titanium aluminide (101)/strontium oxide (110) (rock salt structure) / ML-r²SCAN+rVV10 with HSE06 band edges / electron Schottky barrier: 0.72 eV
VPt/zinc sulfide (110) interface / ML-r2SCAN meta-GGA / interfacial energy per unit area (γ_int): 1.24 J m-2